Machine-learning estimates, not calculations

We ran ML-estimated r2SCAN+rVV10 on Pm-3m NdZn(100) on C2/c GdNbO4(110) (remark: this method failed a lab check: work of separation) and found that its work of separation is 1.69 J/m².
When a fcc palladium(110)/cubic thallium hexachloroplatinate (110) junction is calculated with ML-estimated r2SCAN+rVV10 (remark: this method failed a lab check: work of separation), the work of separation is 1.02 J/m².